These calculated values have been blurred a little, so none is exact.

In the case of monolayer lanthanum oxychloride stacked on monolayer indium monoselenide, the conduction band offset (LaOCl relative to InSe) from approximate r2SCAN+rVV10 with HSE06 band edges is 1.7 eV.
Evaluating the conduction band offset (Mo0.75W0.25Se2 relative to BiITe) for monolayer Mo0.75W0.25Se2 stacked on monolayer BiITe with approximate r2SCAN+rVV10 with HSE06 band edges gives 0.8 eV.
We consider LaOCl on GeI2, for which the approximate r2SCAN+rVV10 with HSE06 band edges conduction band offset (LaOCl relative to GeI2) is about 1.17 eV.
Within approximate r2SCAN+rVV10 with HSE06 band edges, the conduction band offset (WSeS relative to GaSe) for monolayer tungsten sulfoselenide stacked on monolayer gallium selenide comes to -0.54 eV.
